Neural-network predictions for real and hypothetical materials:

LaY0.75Al0.25O3/SrSnO3, (001) orientation, at the in-plane lattice constant of LaScO3 was studied in an ML model of a dielectric-dependent hybrid + SOC (remark: this method failed a lab check), where its hole barrier from the first layer into the second equals 0.67 eV.
Within an ML model of the study of a defect (r²SCAN+rVV10, against HSE06's band edges), Se-site N in rhombohedral ZnInAsSe [R3m, No. 160] (remark: further charges may be stable) is found to have a defect's formation energy in mid-gap, under the growth that favours it of 1.68 eV.
Within ML-r²SCAN with HSE06 band edges, YCu5/ZnO(000-1) (remark: this method failed a lab check) is found to have an electron barrier of 0.13 eV.
Within ML-r2SCAN meta-GGA, ZnCoMgSi metallic glass (atomic ratio Zn:Co:Mg:Si = 76:14:5:5) (remark: a learned potential made the glass) is found to have a density of 6.89 g/cm³.
Within ML-r²SCAN+rVV10, the (111) surface of triclinic NaTbF4 [P-1, No. 2] (remark: 4f levels left out) is found to have an ionization potential of 8.58 eV.
Y3Ni3Ga [Cmcm] was studied in ML-r2SCAN meta-GGA, where its predicted band gap equals 0.00 eV.
cubic Hf2FeRh [Fm-3m, No. 225] was studied in ML-r2SCAN meta-GGA, where its plasma frequency equals 4.51 eV.
rhombohedral Ba3W2O9(11-23) on top of pyrochlore-type La2Zr2O7(110) was studied in ML-r²SCAN+rVV10 (remark: this method failed a lab check), where its work of separation equals 0.93 J/m².
Within ML-r²SCAN+U+rVV10, with HSE06's ε∞, triclinic GaVMoO7 [P-1, No. 2] is found to have a static dielectric constant of 11.3.
Within ML-r2SCAN meta-GGA, the (001) surface of monoclinic ZnMo2O7 [P2_1/c, No. 14] (from the bulk band edges) is found to have an ionization potential of 8.60 eV.
The (100) surface of CaAg2VO4 [P1] was studied in ML-RPBE, where its adsorption energy of C by RPBE equals 4.08 eV.
Within ML-PBEsol+U, monoclinic Y2MgIrO6 [P2_1/c, No. 14] is found to have an electronic permittivity of 6.44.